Predictions of a model fitted to DFT (not calculations)

ML-r2SCAN meta-GGA run on Al₂Mg₂Zn₁₅ (#166) finished: solar absorptance at zero transmittance = 20.4 %